ML estimates for materials that may not exist:

| Crystal | Space group | Case | Theory | Remark | Result |
|---|---|---|---|---|---|
| Al4Nb3RhSi2V2 | I4/mmm | - | ML-DFT-r2SCAN | - | bare plasma frequency ωpl 2.64 eV |
| AsCd2Ga2Mg6P9 | C2 | (4 0 1) slab | ML-r2SCAN+rVV10 | - | surface energy γ 0.86 J m⁻² |
| YAlO3(010) covered by Ni(111) | - | - | ML-r2SCAN+rVV10 with HSE06 band edges | - | n-type Schottky barrier 4.12 eV |
| LiMnAs4·3H2O | P6_3mc | - | ML-r2SCAN+rVV10 | without LO-TO splitting | highest phonon wavenumber at q = 0 (without LO–TO splitting) 3272 cm-1 |
| AuCaLaNb2S6 | Pbcm | - | ML-DFT-r2SCAN | - | optical permittivity ε_opt 10.7 |
| Li3LaO3 | P-31m | (0001) surface | ML-DFT-r2SCAN | - | IP 4.33 eV |
| FHINa | Cm | - | ML-DFT-HSE06 | - | predicted energy gap 4.97 eV |
| Ir7PtSb7TaTe33 | P2/m | - | ML-r2SCAN+rVV10 | - | predicted energy gap 0.00 eV |